Machine-learning estimates, not calculations

## Sr2Sn(001) (Pnma) with a Ta3B2(111) (P4/mbm) overlayer
ML-estimated r2SCAN+rVV10 results
remark: this method failed a lab check: work of separation
ideal work of separation (W_sep): 1.8 J m⁻²

## Au(001) on ZnO(11−20) (wurtzite structure)
ML-estimated r2SCAN+rVV10 results
remark: this method failed a lab check: a work of adhesion's change between two substrates
separation work: 1.1 J m⁻²

## Ni2In3(01-11) (P-3m1) with a Nb(111) (Im-3m) overlayer
ML-estimated r2SCAN+rVV10 results
ideal work of separation (W_sep): 3.1 J m⁻²

## YCo5(0001) (P6/mmm) with a Ta3B2(110) (P4/mbm) overlayer
ML-estimated r2SCAN+rVV10 results
ideal work of separation (W_sep): 4.7 J m⁻²

## CuAu3(111) (Pm-3m) with a PdCoO2(01-15) (R-3m) overlayer
ML-estimated r2SCAN+rVV10 results
ideal work of separation (W_sep): 2.1 J m⁻²

## TlF(001) (Pbcm) with an IrGe4(0001) (P3121) overlayer
ML-estimated r2SCAN+rVV10 results
remark: this method failed a lab check: work of separation
ideal work of separation (W_sep): 0.7 J m⁻²

## Fm-3m YSe(100) on I-42d MgGeP2(110)
ML-estimated r2SCAN+rVV10 results
remark: this method failed a lab check: work of separation
ideal work of separation (W_sep): 1.4 J m⁻²

## Ta2N(0001) (P-31m) with a TiIr3(111) (Pm-3m) overlayer
ML-estimated r2SCAN+rVV10 results
ideal work of separation (W_sep): 6.2 J m⁻²